Values estimated by a neural network for materials that may not exist (not simulated directly)

I4/mmm In(110) on R-3 CaPtF6(10-11) was studied in ML-r2SCAN+rVV10 with HSE06 band edges (remark: this method failed a lab check), where its Ec − EF at the interface equals 1.16 eV. Within ML-r2SCAN+rVV10 with HSE06 band edges, orthorhombic W2C(101)/hexagonal CaAgP(10-10) (remark: this method failed a lab check) is found to have an Ec − EF at the interface of -0.06 eV. Within ML-r2SCAN+rVV10 with HSE06 band edges, cubic CoSi2(111)/orthorhombic RuAs2(001) (remark: this method failed a lab check) is found to have an Ec − EF at the interface of 0.52 eV. Within ML-r2SCAN+rVV10 with HSE06 band edges, cubic LaPt2(111)/cubic Ca3PN(100) (remark: this method failed a lab check) is found to have an Ec − EF at the interface of 0.98 eV. cubic Ni(100)/monoclinic La2Si2O7(001) was studied in ML-r2SCAN+rVV10 with HSE06 band edges (remark: this method failed a lab check), where its Ec − EF at the interface equals 3.05 eV. orthorhombic Nb2C(201)/orthorhombic K2Se3(100) was studied in ML-r2SCAN+rVV10 with HSE06 band edges (remark: this method failed a lab check), where its Ec − EF at the interface equals 0.80 eV. orthorhombic CuTe(001)/rhombohedral CuInO2(01-12) was studied in ML-r2SCAN+rVV10 with HSE06 band edges (remark: this method failed a lab check), where its Ec − EF at the interface equals 0.80 eV. tetragonal MoSi2(001)/monoclinic As2Se3(010) was studied in ML-r2SCAN+rVV10 with HSE06 band edges (remark: this method failed a lab check), where its Ec − EF at the interface equals 1.10 eV. Within ML-r2SCAN+rVV10 with HSE06 band edges, orthorhombic Ga(111)/orthorhombic Na2PtO2(001) (remark: this method failed a lab check) is found to have an Ec − EF at the interface of 1.50 eV. Within ML-r2SCAN+rVV10 with HSE06 band edges, hexagonal Co(0001)/trigonal BaSb2O6(10-12) (remark: this method failed a lab check) is found to have an Ec − EF at the interface of 0.85 eV. orthorhombic NiSi(111)/hexagonal Na3Sb(0001) was studied in ML-r2SCAN+rVV10 with HSE06 band edges (remark: this method failed a lab check), where its Ec − EF at the interface equals -0.07 eV. Within ML-r2SCAN+rVV10 with HSE06 band edges, cubic Co2FeSi(100)/tetragonal ZnF2(100) (remark: this method failed a lab check) is found to have an Ec − EF at the interface of 1.51 eV. hexagonal Tb(0001)/hexagonal BN(0001) was studied in ML-r2SCAN+rVV10 with HSE06 band edges (remark: this method failed a lab check; 4f levels left out), where its Ec − EF at the interface equals 1.31 eV. Within ML-r2SCAN+rVV10 with HSE06 band edges, cubic LuS(100)/monoclinic ScTaO4(110) (remark: this method failed a lab check) is found to have an Ec − EF at the interface of 0.70 eV. Within ML-r2SCAN+rVV10 with HSE06 band edges, cubic K(100)/orthorhombic InVO4(011) (remark: this method failed a lab check) is found to have an Ec − EF at the interface of 0.71 eV. Within ML-r2SCAN+rVV10 with HSE06 band edges, tetragonal TiAl(101)/rhombohedral IrF3(01-12) (remark: this method failed a lab check) is found to have an Ec − EF at the interface of 2.28 eV. Within ML-r2SCAN+rVV10 with HSE06 band edges, hexagonal Os(10-10)/orthorhombic Sb2S3(100) (remark: this method failed a lab check) is found to have an Ec − EF at the interface of 1.06 eV. Pm-3m Ti3InN(100) on Pmn21 Ag3PS4(100) was studied in ML-r2SCAN+rVV10 with HSE06 band edges (remark: this method failed a lab check), where its Ec − EF at the interface equals 1.05 eV. cubic Mo(100)/trigonal La2O3(0001) was studied in ML-r2SCAN+rVV10 with HSE06 band edges (remark: this method failed a lab check), where its Ec − EF at the interface equals 1.38 eV. Within ML-r2SCAN+rVV10 with HSE06 band edges, TiSi2(010) (Cmcm)/orthorhombic RuGa2(001) (remark: this method failed a lab check) is found to have an Ec − EF at the interface of 0.72 eV. Within ML-r2SCAN+rVV10 with HSE06 band edges, Pnma NiSi(111) on P63/mmc BaAgSb(10-10), fit 2 (remark: this method failed a lab check) is found to have an Ec − EF at the interface of 0.55 eV. Within ML-r2SCAN+rVV10 with HSE06 band edges, hexagonal Ti(10-10)/rhombohedral LaCuO2(01-12) (remark: this method failed a lab check) is found to have an Ec − EF at the interface of 1.12 eV. Within ML-r2SCAN+rVV10 with HSE06 band edges, orthorhombic Cu3Sn(001)/tetragonal ScPO4(110) (remark: this method failed a lab check) is found to have an Ec − EF at the interface of 1.92 eV. P4/nmm TaMoN(001) on P63/mmc BaNiO3(11-20) was studied in ML-r2SCAN+rVV10 with HSE06 band edges (remark: this method failed a lab check), where its Ec − EF at the interface equals 0.54 eV. Cmcm FeAl6(001) on R-3 In6WO12(12-3-1) was studied in ML-r2SCAN+rVV10 with HSE06 band edges (remark: this method failed a lab check), where its Ec − EF at the interface equals -0.22 eV. cubic NdHg(100)/orthorhombic Na2PtO2(010) was studied in ML-r2SCAN+rVV10 with HSE06 band edges (remark: this method failed a lab check; 4f levels left out), where its Ec − EF at the interface equals 1.11 eV. Within ML-r2SCAN+rVV10 with HSE06 band edges, tetragonal TaAs(001)/cubic Cs2TeCl6(111) (remark: this method failed a lab check) is found to have an Ec − EF at the interface of 0.87 eV. Within ML-r2SCAN+rVV10 with HSE06 band edges, orthorhombic RuB2(110)/orthorhombic MoO3(100) (remark: this method failed a lab check) is found to have an Ec − EF at the interface of 0.24 eV. Within ML-r2SCAN+rVV10 with HSE06 band edges, cubic Ta3Al2C(110)/cubic PbF2(111) (remark: this method failed a lab check) is found to have an Ec − EF at the interface of 1.68 eV. Within ML-r2SCAN+rVV10 with HSE06 band edges, cubic Co2FeAl(110)/cubic Cu3TaS4(110) (remark: this method failed a lab check) is found to have an Ec − EF at the interface of 1.31 eV. tetragonal ZrSiSe(001)/orthorhombic SrSi6N8(100) was studied in ML-r2SCAN+rVV10 with HSE06 band edges (remark: this method failed a lab check), where its Ec − EF at the interface equals 1.64 eV. hexagonal Mg(0001)/rhombohedral ZnTiO3(0001) was studied in ML-r2SCAN+rVV10 with HSE06 band edges (remark: this method failed a lab check), where its Ec − EF at the interface equals 0.74 eV.